These calculated values have been blurred a little, so none is exact

With approximate HSE06, we obtain for C on Si's site next to O on N's site in beta-Si3N4 (space group P63/m) (remark: the host may rearrange around O_N(0)) an E_bind (positive means attraction) for C_Si⁰ + O_N⁰ -> (C_Si–O_N)⁰ of 2.69 eV.
Calculations on O on N's site next to O on N's site in h-BN (space group P63/mmc) with approximate HSE06 yield an E_bind (positive means attraction) for O_N⁺ + O_N⁺ -> (O_N–O_N)²⁺ of -1.57 eV.
Calculations on a Si vacancy defect neighboring a substitutional Ti impurity at the Hf site in hafnon (hafnium silicate) with approximate HSE06 (remark: Ti_Hf–v_Si(-4) may not be converged; Ti_Hf–v_Si can rearrange into a lower defect; v_Si(-4) may not be converged; v_Si can rearrange into a lower defect) yield an E_bind (positive means attraction) for Ti_Hf⁰ + Vac_Si⁴⁻ -> (Ti_Hf–Vac_Si)⁴⁻ of 0.86 eV.
With approximate HSE06, we obtain for interstitial F next to interstitial H in monoclinic HfO2 (space group P21/c) (remark: F_i–H_i can rearrange into a lower defect; the host may rearrange around F_i(0); F_i can rearrange into a lower defect) an E_bind (positive means attraction) for neutral pair from neutral constituents of 4.47 eV.
With approximate HSE06, we obtain for a Mo vacancy defect neighboring a substitutional Re impurity at the Mo site in molybdenite (molybdenum disulfide) (space group P6_3/mmc, #194) (remark: the donor level of Re_Mo is probably too deep) an E_bind (positive means attraction) for neutral pair from neutral constituents of 1.18 eV.
Calculations on Ge on Y's site next to Hf on Y's site in cubic Y2O3 (space group Ia-3) with approximate HSE06 yield an E_bind (positive means attraction) for Ge_Y⁻ + Hf_Y⁺ -> (Ge_Y–Hf_Y)⁰ of 0.28 eV.
Calculations on an O vacancy defect neighboring a substitutional Ta impurity at the Zr site in monoclinic zirconia with approximate HSE06 yield an E_bind (positive means attraction) for Fermi level at the host's own trapped hole's level of -0.24 eV.
Calculations on a substitutional Si impurity at the Al site neighboring a substitutional Be impurity at the Al site in zincblende aluminum arsenide (space group F-43m, #216) with approximate HSE06 yield an E_bind (positive means attraction) for Fermi energy at the conduction band edge of 0.43 eV.
Calculations on Al on Zn's site next to N on Te's site in ZnTe (space group F-43m) with approximate HSE06 yield an E_bind (positive means attraction) for Fermi energy at mid-gap of 1.03 eV.
Calculations on a substitutional Zn impurity at the Al site neighboring a substitutional C impurity at the Al site in α-alumina with approximate HSE06 yield an E_bind (positive means attraction) for Fermi energy at mid-gap of 0.58 eV.
Calculations on Sn on Ge's site next to a vacancy of Si in zinc-blende SiGe (space group F-43m) (an ordered alloy) with approximate HSE06 (remark: Sn_Ge(0) can rearrange into a lower defect) yield an E_bind (positive means attraction) for Sn_Ge⁰ + Vac_Si²⁻ -> (Sn_Ge–Vac_Si)²⁻ of 1.14 eV.
Calculations on a N vacancy defect neighboring a substitutional Ge impurity at the Ga site in wurtzite gallium nitride with approximate HSE06 yield an E_bind (positive means attraction) for Ge_Ga⁺ + Vac_N⁰ -> (Ge_Ga–Vac_N)⁺ of 0.49 eV.